At the ML-HSE06 level, B16H10CdZn6O2 (space group P-1) shows an estimated energy band gap of 2.2 eV.
At the ML-HSE06 level, Sn2GeS2 (space group P-3c1) shows an estimated energy band gap of 0.3 eV.
At the ML-HSE06 level, Na2Ca2Ge5O13 (space group Pm) shows an estimated energy band gap of 4.4 eV.
At the ML-HSE06 level, ordered TiSn0.5Ge0.5F6 (space group P-1) shows an estimated energy band gap of 4.1 eV.
According to ML-GW (G0W0 from r2SCAN), Cd2SeO (space group Cmc21) has an estimated energy band gap of 0.9 eV.
At the ML-HSE06 level, La2TbAg3Te6 (space group R3) (remark: 4f levels left out) shows an estimated energy band gap of 1.8 eV.
According to ML-HSE06, Cs3CdMn2Cl9 (space group R3m) has an estimated energy band gap of 4.4 eV.
According to ML-HSE06, BaCa2F6 (space group Immm) has an estimated energy band gap of 8.9 eV.
According to ML-HSE06, Hf2ZrAu4Ge4 (space group Immm) has an estimated energy band gap of 0.0 eV.
According to ML-HSE06, SrCuTe2 (space group P4/nmm) has an estimated energy band gap of 0.0 eV.
At the ML-DD-r2SCANH with spin-orbit coupling level, Sc3Ta4AlO16 (space group P3m1) shows an estimated energy band gap of 5.6 eV.
According to ML-HSE06, ordered Zr3ScSi1.5Sn1.5Te3.5Se0.5 (space group I-4m2) has an estimated energy band gap of 0.0 eV.
According to ML-HSE06, Fr2Cs2Rb4TeBr12 (space group R-3) has an estimated energy band gap of 3.7 eV.
At the ML-HSE06 level, SrUTl2Te8Pb4 (space group C2/m) shows an estimated energy band gap of 1.0 eV.
According to ML-HSE06, Cu16Zn7CrGa8Se24S8 (space group P1) has an estimated energy band gap of 0.8 eV.
At the ML-HSE06 level, LaBiS3 (space group R3c) shows an estimated energy band gap of 2.5 eV.
According to ML-G0W0 with spin-orbit coupling, YAl2In4TeP7 (space group P-1) has an estimated energy band gap of 1.4 eV.
At the ML-HSE06 level, NaGa(SeO3)2 (space group Pnma) shows an estimated energy band gap of 5.3 eV.
According to ML-HSEsol, Cd8InPd6S3 (space group P1) has an estimated energy band gap of 0.0 eV.
At the ML-HSE06 level, Ca27Te2S25 (space group Immm) shows an estimated energy band gap of 2.7 eV.
At the ML-HSE06 level, BaAlS(ErS3) (space group P-6) (remark: 4f levels left out) shows an estimated energy band gap of 3.2 eV.
At the ML-HSE06 level, O7H6N4Zn (space group C2/c) shows an estimated energy band gap of 4.9 eV.
At the ML-HSE06 level, Na2Sr5B4N8 (space group C2/c) shows an estimated energy band gap of 3.4 eV.
At the ML-HSE06 level, Pd7MnN16 (space group R-3) shows an estimated energy band gap of 0.0 eV.
At the ML-HSE06 level, MnTa2S6 (space group C2/m) shows an estimated energy band gap of 0.0 eV.
According to ML-G0W0 with spin-orbit coupling, AgPaO3 (space group Pnma) has an estimated energy band gap of 3.9 eV.
At the ML-HSE06 level, CoGeSe3 (space group P42/mnm) shows an estimated energy band gap of 1.5 eV.
At the ML-HSE06 level, Ba4La4O11(O2) (space group Pm) shows an estimated energy band gap of 4.4 eV.
At the ML-HSE06 level, CsCo4Te4 (space group C2/m) shows an estimated energy band gap of 0.1 eV.
At the ML-HSE06 level, CsGe (space group I41/a) shows an estimated energy band gap of 1.6 eV.
At the ML-HSE06 level, Cs3Mn2TlIn4Cl12 (space group C2/m) shows an estimated energy band gap of 3.4 eV.
According to ML-DD-RSH-CAM with spin-orbit coupling, Rb2RuNOF5 (space group I4mm) has an estimated energy band gap of 6.9 eV.